Estimates for ideal, clean interfaces

formula	method	remark	work of separation [J/m²]
P4/mmm Ba₂Nb₅O₉(001) with a P6/mmm YSi₂(11-20) overlayer	estimated r²SCAN+rVV10	-	1.22
Fm-3m LaTe(100) on Pm-3m PrMg(110)	estimated r²SCAN+rVV10	-	1.02
Cmcm Gd₃NbO₇(111) with an I-42d ZnGeP₂(101) overlayer	estimated r²SCAN+rVV10	-	1.16
Pm-3m MgAg(100) with a P6/mmm YSi₂(11-20) overlayer	estimated r²SCAN+rVV10	-	1.55
Pm-3m NiAl(110) on Fm-3m TbTe(100)	estimated r²SCAN+rVV10	-	1.32
Fddd TiGe2(010) on Pm-3m PrB6(111)	estimated r²SCAN+rVV10	-	1.6
P6₃/mmc Pr(0001) with a P-3m1 TiTe₂(0001) overlayer	estimated r²SCAN+rVV10	-	2.11
Hf(0001) coating on GeO₂(0001) (quartz structure)	estimated r²SCAN+rVV10	this method failed a lab check: a work of adhesion's change between two substrates	1.86
I4/mmm WSi2(110) on P-31c Ti3O(0001)	estimated r²SCAN+rVV10	-	4.88
P63/mcm Sc5Ge3(0001) on P4/mmm FePd(001)	estimated r²SCAN+rVV10	-	3.34
I-42d ZnSnAs₂(110) with a Pnma ScAlO₃(100) overlayer	estimated r²SCAN+rVV10	-	0.61
P3₁21 Se(10-10) with a Fm-3m LiI(111) overlayer	estimated r²SCAN+rVV10	-	0.26
P4₂/nmc HfO₂(001) with a Fd-3m ZnGa₂O₄(110) overlayer	estimated r²SCAN+rVV10	-	1.57
Fd-3m LaPt2(111) on Ibam Ba2ZnAs2(010)	estimated r²SCAN+rVV10	this method failed a lab check: work of separation	1.32
P63/mmc Dy(0001) on P63/mmc Tm(10-11)	estimated r²SCAN+rVV10	-	2.27
Fm-3m MnO(100) with a Pmmn CuTe(001) overlayer	estimated r²SCAN+rVV10	this method failed a lab check: work of separation	0.57
Fm-3m HoS(100) on R3m NiS(11-20)	estimated r²SCAN+rVV10	-	1.79
I-43m Pd₁₆S₇(110) with a P2₁3 CoSi(110) overlayer	estimated r²SCAN+rVV10	-	3.37
Fd-3m Gd₂Ti₂O₇(100) with a P4/nmm InBi(001) overlayer	estimated r²SCAN+rVV10	this method failed a lab check: work of separation	0.51
P6/mmm NbB2(10-11) on R-3 ZnTiO3(0001)	estimated r²SCAN+rVV10	this method failed a lab check: work of separation	1.15
F-43m CdS(100) with a Fm-3m SrS(100) overlayer	estimated r²SCAN+rVV10	-	0.81
Pmc21 AlInN2(010) [wurtzite (10-10)] on Cm ScAl3N4(010) [wurtzite (11-20)]	estimated r²SCAN+rVV10	-	1.85
Pna2₁ MgSiN₂(100) with a Pnnm CuSe₂(001) overlayer	estimated r²SCAN+rVV10	this method failed a lab check: work of separation	1.61
Pt3Sn(111) on BaSO4(100) (baryte structure)	estimated r²SCAN+rVV10	this method failed a lab check: a work of adhesion's change between two substrates	0.49